Estimates for ideal, clean interfaces

P6/mmm YCu5(0001) on I-42d SiO2(101) was studied in ML-estimated r2SCAN+rVV10 (remark: this method failed a lab check: work of separation), where its work of separation equals 2.55 J/m².

Within ML-estimated r2SCAN+rVV10, Fd-3m Si(111) grown on Fm-3m NaI(100) is found to have a work of separation of 0.55 J/m².

Within ML-estimated r2SCAN+rVV10, Fm-3m LaBi(100) grown on I41/amd In2S3(001) (remark: this method failed a lab check: work of separation) is found to have a work of separation of 0.72 J/m².

Within ML-estimated r2SCAN+rVV10, R-3c LaAlO3(11-20) grown on Pnma CaSnO3(100) is found to have a work of separation of 3.74 J/m².

Fm-3m Co2MnSi(110) grown on P21/c Pb2O3(100) was studied in ML-estimated r2SCAN+rVV10 (remark: this method failed a lab check: work of separation), where its work of separation equals 1.79 J/m².

Cmcm TiSi2(010) grown on Fm-3m La(100) was studied in ML-estimated r2SCAN+rVV10, where its work of separation equals 2.79 J/m².

Pm-3n Nb3Te(110) grown on Pnma LaGaO3(100) was studied in ML-estimated r2SCAN+rVV10 (remark: this method failed a lab check: work of separation), where its work of separation equals 2.79 J/m².

Within ML-estimated r2SCAN+rVV10, P6/mmm YB2(10-11) grown on Fm-3m Rb2O(111) (remark: this method failed a lab check: work of separation) is found to have a work of separation of 0.46 J/m².

P63/mmc Ru(10-10) grown on I41/a SrWO4(101) was studied in ML-estimated r2SCAN+rVV10 (remark: this method failed a lab check: work of separation), where its work of separation equals 0.88 J/m².

Fd-3m LaPt2(100) grown on R-3m CdCN2(01-12) was studied in ML-estimated r2SCAN+rVV10 (remark: this method failed a lab check: work of separation), where its work of separation equals 1.45 J/m².

I41/a SrMoO4(101) grown on Fm-3m RbF(100) was studied in ML-estimated r2SCAN+rVV10, where its work of separation equals 0.47 J/m².

Within ML-estimated r2SCAN+rVV10, P63/mmc Hf2S(0001) grown on F-43m ZnSe(100) (remark: this method failed a lab check: work of separation) is found to have a work of separation of 2.42 J/m².

the Pt(111)/Li3PO4(010) interface was studied in ML-estimated r2SCAN+rVV10 (remark: this method failed a lab check: a work of adhesion's change between two substrates), where its work of separation equals 0.75 J/m².

Within ML-estimated r2SCAN+rVV10, Pnma SrIn2O4(001) grown on F-43m SiGe(110) is found to have a work of separation of 1.71 J/m².

Within ML-estimated r2SCAN+rVV10, P4mm BaTiO3(210) grown on R-3m B6P(10-11) is found to have a work of separation of 1.6 J/m².

P6/mmm FeSn(0001) grown on Pm-3m MgAg(111) was studied in ML-estimated r2SCAN+rVV10, where its work of separation equals 2.1 J/m².

Pm-3m ScAl3(111) grown on Immm Li2PdO2(011) was studied in ML-estimated r2SCAN+rVV10 (remark: this method failed a lab check: work of separation), where its work of separation equals 1.18 J/m².

P4/mmm NbRu(111) grown on P-421c Pd4Se(100) was studied in ML-estimated r2SCAN+rVV10, where its work of separation equals 4.42 J/m².

the Co(0001)/B-terminated Ta2B(001) interface was studied in ML-estimated r2SCAN+rVV10 (remark: this method has passed no lab check, and failed one on pairs that react), where its work of separation equals 4.83 J/m².

Within ML-estimated r2SCAN+rVV10, P3121 IrGe4(10-10) on I4/mmm TiH2(101) is found to have a work of separation of 1.68 J/m².

Within ML-estimated r2SCAN+rVV10, P4/mbm Hf3Si2(110) grown on Fd-3m Bi2Ir2O7(110) is found to have a work of separation of 6.36 J/m².

I41/amd Sn(110) grown on F-43m NbRuSb(110) was studied in ML-estimated r2SCAN+rVV10 (remark: this method failed a lab check: work of separation), where its work of separation equals 2.18 J/m².

P-3m1 Ge2Sb2Te5(0001) grown on P63/mmc WSe2(0001) was studied in ML-estimated r2SCAN+rVV10, where its work of separation equals 0.27 J/m².

Within ML-estimated r2SCAN+rVV10, Pm-3m KMgH3(100) grown on Pnma SrSnO3(010) is found to have a work of separation of 1.21 J/m².

Pm-3m LaB6(111) on P63/mmc Mo2GaC(0001) was studied in ML-estimated r2SCAN+rVV10, where its work of separation equals 4.02 J/m².

Within ML-estimated r2SCAN+rVV10, Fm-3m BaTe(100) grown on Cmcm CaPtO3(110) is found to have a work of separation of 1.36 J/m².

I41/a AgTcO4(112) grown on P63mc CdSe(11-20) was studied in ML-estimated r2SCAN+rVV10, where its work of separation equals 0.68 J/m².

Im-3m K(100) grown on I41/amd In2S3(001) was studied in ML-estimated r2SCAN+rVV10 (remark: this method failed a lab check: work of separation), where its work of separation equals 1.14 J/m².

Fd-3m ZrMo2(111) grown on P63/mmc Sc2O2S(0001) was studied in ML-estimated r2SCAN+rVV10 (remark: this method failed a lab check: work of separation), where its work of separation equals 1.63 J/m².

Pm-3m ErMg(111) grown on P63/mmc Os(10-11) was studied in ML-estimated r2SCAN+rVV10, where its work of separation equals 4.04 J/m².

Within ML-estimated r2SCAN+rVV10, R32 Ni3Se2(10-11) grown on Ia-3 AgSbF6(100) (remark: this method failed a lab check: work of separation) is found to have a work of separation of 0.71 J/m².

Pnma PdGe(101) grown on Fm-3m Th(100) was studied in ML-estimated r2SCAN+rVV10, where its work of separation equals 2.9 J/m².